{"formula": "ZnGa₂GeN₄", "sg": "Pmc2₁", "xc": "ML-r2SCAN", "valence-band hole effective mass [m_e]": 1.22}
{"formula": "Cs₆GdHoP₄", "sg": "P1̄", "xc": "ML-r2SCAN", "valence-band hole effective mass [m_e]": 2.32}
{"formula": "Rb4HgAs2", "sg": "R-3m", "xc": "ML-r2SCAN+rVV10", "valence-band hole effective mass [m_e]": 3.00}
{"formula": "NaY(CO₃)₂ (sodium yttrium carbonate)", "sg": "Pmc2₁", "xc": "ML-r2SCAN", "valence-band hole effective mass [m_e]": 4.5}
{"formula": "Sr₃Ge₂As₄", "sg": "P2₁/c", "xc": "ML-r2SCAN", "valence-band hole effective mass [m_e]": 0.80}
{"formula": "RbI₂", "sg": "I4/mmm", "xc": "ML-r2SCAN+rVV10", "valence-band hole effective mass [m_e]": 0.92}
{"formula": "As₁₇H₁₄S", "sg": "P1̄", "xc": "ML-r2SCAN+rVV10", "valence-band hole effective mass [m_e]": 2.53}
{"formula": "C₁₄H₉BrP₂", "sg": "P2₁", "xc": "ML-r2SCAN+rVV10", "valence-band hole effective mass [m_e]": 6.6}
{"formula": "double perovskite Ca₂AlNbO₆", "xc": "ML-r2SCAN", "valence-band hole effective mass [m_e]": 3.7}
{"formula": "CdAsP", "sg": "P-4", "xc": "ML-r2SCAN+rVV10", "valence-band hole effective mass [m_e]": 0.56}
{"formula": "SrZrNi₂Bi₂", "sg": "I4̄2d", "xc": "ML-r2SCAN", "valence-band hole effective mass [m_e]": 0.50}
{"formula": "C₂₂H₁₈Cl₂P₂Ni", "sg": "P1̄", "xc": "ML-r2SCAN+rVV10", "valence-band hole effective mass [m_e]": 15.8}
{"formula": "K₃LiNp₂Te₆", "sg": "C2/m", "xc": "ML-r2SCAN+rVV10", "valence-band hole effective mass [m_e]": 3.8}
{"formula": "Y₂O₂Se (yttrium oxyselenide)", "sg": "P3̄m1", "xc": "ML-r2SCAN, averaged at 300 K, over all directions", "⟨mh*⟩ [m_e]": 0.85}
{"formula": "C₁₀H₄I₂O₃", "sg": "P1̄", "xc": "ML-r2SCAN+rVV10", "valence-band hole effective mass [m_e]": 3.8}
{"formula": "K₂Zn₃H₈", "sg": "P2₁/c", "xc": "ML-r2SCAN", "valence-band hole effective mass [m_e]": 1.69}